# Learned estimates of DFT results for known or invented materials (not first-principles results)

* GaAs₀.₄₃₇₅P₀.₅₆₂₅/Zn₀.₁₂₅Cd₀.₅Mg₀.₃₇₅S heterojunction on GaP(001): ML-HSE06+SOC (remark: this method failed a lab check) ΔEc (Zn₀.₁₂₅Cd₀.₅Mg₀.₃₇₅S relative to GaAs₀.₄₃₇₅P₀.₅₆₂₅) -0.49 eV
* Al₀.₀₆₂₅Ga₀.₉₃₇₅As₀.₇₅Sb₀.₂₅/In₀.₄₃₇₅Al₀.₅Ga₀.₀₆₂₅As heterojunction on InP(001): ML-HSE06+SOC (remark: this method failed a lab check) ΔEc (In₀.₄₃₇₅Al₀.₅Ga₀.₀₆₂₅As relative to Al₀.₀₆₂₅Ga₀.₉₃₇₅As₀.₇₅Sb₀.₂₅) 0.17 eV
* In₀.₃₁₂₅Al₀.₃₇₅Ga₀.₃₁₂₅As/In₀.₈₁₂₅Al₀.₁₈₇₅As heterojunction on InAs(110): ML-HSE06+SOC (remark: this method failed a lab check) ΔEc (In₀.₈₁₂₅Al₀.₁₈₇₅As relative to In₀.₃₁₂₅Al₀.₃₇₅Ga₀.₃₁₂₅As) -0.07 eV
* Al₀.₀₆₂₅Ga₀.₉₃₇₅As/Al₀.₇₅Ga₀.₂₅P heterojunction on GaP(110): ML-HSE06+SOC (remark: this method failed a lab check) ΔEc (Al₀.₇₅Ga₀.₂₅P relative to Al₀.₀₆₂₅Ga₀.₉₃₇₅As) -0.19 eV
* In₀.₄₃₇₅Ga₀.₅₆₂₅As/GaAs heterojunction on InP(110): ML-HSE06+SOC (remark: this method failed a lab check) ΔEc (GaAs relative to In₀.₄₃₇₅Ga₀.₅₆₂₅As) 0.04 eV
* In₀.₆₈₇₅Ga₀.₃₁₂₅As/CdSe₀.₈₇₅Te₀.₁₂₅ heterojunction on GaSb(001): ML-HSE06+SOC (remark: this method failed a lab check) ΔEc (CdSe₀.₈₇₅Te₀.₁₂₅ relative to In₀.₆₈₇₅Ga₀.₃₁₂₅As) 0.35 eV
* Zn₀.₄₃₇₅Cd₀.₅₆₂₅Se/Cd₀.₄₃₇₅Mg₀.₅₆₂₅Se heterojunction on InP(110): ML-HSE06+SOC (remark: this method failed a lab check) ΔEc (Cd₀.₄₃₇₅Mg₀.₅₆₂₅Se relative to Zn₀.₄₃₇₅Cd₀.₅₆₂₅Se) 0.41 eV
* Al₀.₀₆₂₅Ga₀.₉₃₇₅Sb/AlAs₀.₆₂₅Sb₀.₃₇₅ heterojunction on GaAs₀.₂₅₈Sb₀.₇₄₂(001): ML-HSE06+SOC (remark: this method failed a lab check) ΔEc (AlAs₀.₆₂₅Sb₀.₃₇₅ relative to Al₀.₀₆₂₅Ga₀.₉₃₇₅Sb) -0.11 eV
* Hg₀.₃₁₂₅Mg₀.₆₈₇₅Se₀.₁₈₇₅Te₀.₈₁₂₅/CdSe₀.₁₂₅Te₀.₈₇₅ heterojunction on CdSe₀.₁₈₇₅Te₀.₈₁₂₅(001): ML-HSE06+SOC (remark: this method failed a lab check) ΔEc (CdSe₀.₁₂₅Te₀.₈₇₅ relative to Hg₀.₃₁₂₅Mg₀.₆₈₇₅Se₀.₁₈₇₅Te₀.₈₁₂₅) -0.12 eV
* In₀.₅Ga₀.₅As₀.₅₆₂₅P₀.₄₃₇₅/In₀.₄₃₇₅Ga₀.₅₆₂₅As₀.₉₃₇₅P₀.₀₆₂₅ heterojunction on Al₀.₀₆₂₅Ga₀.₉₃₇₅As(110): ML-HSE06+SOC (remark: this method failed a lab check) ΔEc (In₀.₄₃₇₅Ga₀.₅₆₂₅As₀.₉₃₇₅P₀.₀₆₂₅ relative to In₀.₅Ga₀.₅As₀.₅₆₂₅P₀.₄₃₇₅) -0.17 eV
* In₀.₈₇₅Al₀.₁₂₅As₀.₆₈₇₅P₀.₃₁₂₅/In₀.₂₅Al₀.₆₈₇₅Ga₀.₀₆₂₅As heterojunction on InP(110): ML-HSE06+SOC (remark: this method failed a lab check) ΔEc (In₀.₂₅Al₀.₆₈₇₅Ga₀.₀₆₂₅As relative to In₀.₈₇₅Al₀.₁₂₅As₀.₆₈₇₅P₀.₃₁₂₅) 0.50 eV
* Hg₀.₄₃₇₅Mg₀.₅₆₂₅Se/In₀.₁₈₇₅Al₀.₂₅Ga₀.₅₆₂₅Sb heterojunction on GaSb(001): ML-HSE06+SOC (remark: this method failed a lab check) ΔEc (In₀.₁₈₇₅Al₀.₂₅Ga₀.₅₆₂₅Sb relative to Hg₀.₄₃₇₅Mg₀.₅₆₂₅Se) 0.77 eV
* CdSe/Zn₀.₃₁₂₅Mg₀.₆₈₇₅Te heterojunction on InAs(001): ML-HSE06+SOC (remark: this method failed a lab check) ΔEc (Zn₀.₃₁₂₅Mg₀.₆₈₇₅Te relative to CdSe) 1.59 eV
* Al₀.₈₇₅Ga₀.₁₂₅As₀.₀₆₂₅Sb₀.₉₃₇₅/In₀.₁₈₇₅Ga₀.₈₁₂₅Sb heterojunction on GaSb(110): ML-HSE06+SOC (remark: this method failed a lab check) ΔEc (In₀.₁₈₇₅Ga₀.₈₁₂₅Sb relative to Al₀.₈₇₅Ga₀.₁₂₅As₀.₀₆₂₅Sb₀.₉₃₇₅) -0.50 eV
* Zn₀.₈₁₂₅Mg₀.₁₈₇₅S₀.₆₂₅Te₀.₃₇₅/Zn₀.₈₇₅Mg₀.₁₂₅S₀.₆₈₇₅Te₀.₃₁₂₅ heterojunction on InP(001): ML-HSE06+SOC (remark: this method failed a lab check) ΔEc (Zn₀.₈₇₅Mg₀.₁₂₅S₀.₆₈₇₅Te₀.₃₁₂₅ relative to Zn₀.₈₁₂₅Mg₀.₁₈₇₅S₀.₆₂₅Te₀.₃₇₅) -0.08 eV
* AlAs₀.₈₇₅P₀.₁₂₅/MgSe heterojunction on InP(110): ML-HSE06+SOC (remark: this method failed a lab check) ΔEc (MgSe relative to AlAs₀.₈₇₅P₀.₁₂₅) 0.15 eV